Estimated by a model fitted to DFT

ML-predicted r2SCAN+rVV10 gives R-3m Bi(01-12) on Cmcm YGe(111) a work of separation of 1.1 J/m².

ML-predicted r2SCAN+rVV10 gives Ti₉Se₂(010) [Pbam]/HfO₂(001) [P4₂/nmc] (remark: this method failed a lab check: work of separation) a work of separation of 1.8 J/m².

ML-predicted r2SCAN+rVV10 predicts that AgGaS₂(101) [I4̄2d]/ScF₃(110) [Pm3̄m] has a work of separation of 0.7 J/m².

ML-predicted r2SCAN+rVV10 gives V(110) [Im3̄m]/ScNbO₄(110) [P2/c] (remark: this method failed a lab check: work of separation) a work of separation of 2.6 J/m².

ML-predicted r2SCAN+rVV10 gives ZrSiS(001) [P4/nmm]/ZnAl₂O₄(100) [Fd3̄m] (remark: this method failed a lab check: work of separation) a work of separation of 1.4 J/m².

ML-predicted r2SCAN+rVV10 gives Pm-3m NbRh3(111) on Pm-3m SmRh(111) a work of separation of 3.7 J/m².

ML-predicted r2SCAN+rVV10 gives Bi(0001) [R3̄m]/SrBiO₃(011) [P2₁/c] (remark: this method failed a lab check: work of separation) a work of separation of 0.5 J/m².

ML-predicted r2SCAN+rVV10 predicts that Ni₃Si(110) [Pm3̄m]/TaO₂(100) [P4₂/mnm] has a work of separation of 2.1 J/m².